Surrogate-model predictions

1. silicon (Si), substitutional Sb dopant neighboring a substitutional W dopant: ML-predicted HSE06 hybrid DFT (remark: shallow levels aren't counted) E(+2/+1) - E_VBM 0.29 eV
2. monoclinic ZrO2 (P21/c), Si on Zr's site next to interstitial Fe: estimated HSE06 hybrid DFT association energy for (Si_Zr–Fe_i)[+2] from Si_Zr[0] + Fe_i[+2] (energy released on pairing) 1.18 eV
3. gallium nitride (GaN), Fe dopant on a Ga site neighboring a Hf dopant on a Ga site: ML-estimated HSE06 hybrid DFT (remark: shallow levels aren't counted) E_CBM - E(+1/0) 1.06 eV
4. InGaZnO4 (P2/m), Al on In's site next to Sc on Ga's site, an ordered alloy: ML-predicted HSE06 hybrid DFT association energy for (Al_In–Sc_Ga)[+1] from Al_In[+1] + Sc_Ga[0] (energy released on pairing) 0.12 eV